Properties predicted by machine learning:

Calculations on CaCu4Au (space group P-6m2, No. 187) with ML-r2SCAN meta-GGA yield a bulk resistivity at room temperature of 7.3 μΩ·cm. With ML-r2SCAN+rVV10, we obtain for FrAg4Cl7 (space group Immm, No. 71) an estimated electronic band gap of 0.00 eV. Calculations on the ZnTe–InSb heterointerface on ZnTe(001) with ML-HSE06 with spin–orbit coupling (remark: this method failed a lab check) yield a conduction-band edge of InSb above that of ZnTe of -0.86 eV. Calculations on a (1 1 3)-oriented NaTaN2 surface (space group P4_12_12, No. 92) with ML-r2SCAN meta-GGA yield a VBM depth below vacuum of 3.71 eV.